Estimates, from a fitted model

# ML-estimated band gap [eV]; ML-estimated average volume per atom [Å^3]
Ag3TeBr: 0.79, 24
gadolinium oxide (Gd3O4): 5.11, 15.4
strontium holmium selenide (SrHo2Se4): 2.29, 27
LiCu2PSe4 (Pmn21): 2.01, 21
Ba4Cr2Bi3S8Cl7: 1.33, 26
Na4H2Au2SN2O2: 2.30, 16.2
CsTb0.04Tm0.96ZnTe3: 1.72, 35
Cs6Ho21Te34F: 1.20, 36
manganese zinc gallium selenide (Mn0.95Zn0.05Ga2Se4) (I-4): 2.57, 25
cesium lanthanum fluoride (Cs3La2F9): 9.26, 21
Nb0.08P0.92AuS4: 1.85, 27
Sr3SbAs: 1.18, 34
CsCd4Ga5Se12: 2.28, 27
ZrMo1.88Cr0.12O8: 3.03, 16.4
zinc gallium indium sulfide (ZnGaInS4): 3.22, 22
LuN0.94C0.06: 1.53, 13.4